ML-r²SCAN+rVV10 predicts that SnAu$_2$GeSe$_4$ (No. 23) (absolute temperature 300 K) has a κ$_{lat}$ without phonon-isotope scattering of 0.68 W/mK.

ML-r²SCAN gives Ra$_2$CaPd$_3$O$_6$ (No. 69) (absolute temperature 300 K) a κ$_{lat}$ without phonon-isotope scattering of 2.30 W/mK.

ML-r²SCAN gives Ge$_2$PbS$_6$O$_{12}$ (No. 1) (absolute temperature 300 K) a κ$_{lat}$ without phonon-isotope scattering of 0.81 W/mK.

ML-r²SCAN predicts that TlRhF$_6$ (No. 148) (absolute temperature 300 K) has a κ$_{lat}$ without phonon-isotope scattering of 3.5 W/mK.

ML-r²SCAN predicts that ordered Sr$_{0.5}$Ca$_{1.5}$Si (No. 62) has an average LTC at room temperature excluding isotope scattering, from r2SCAN Boltzmann transport calculations of 1.65 W/mK.

ML-r²SCAN gives InGeSbO$_6$ (No. 163) an average LTC at room temperature excluding isotope scattering, from r2SCAN Boltzmann transport calculations of 16.3 W/mK.

ML-r²SCAN+U gives SrNpCo$_2$MoO$_9$ (No. 163) (absolute temperature 300 K) a κ$_{lat}$ without phonon-isotope scattering of 3.18 W/mK.

ML-r²SCAN predicts that CuInZrSeS$_2$ (No. 63) (absolute temperature 300 K) has a κ$_{lat}$ without phonon-isotope scattering of 1.13 W/mK.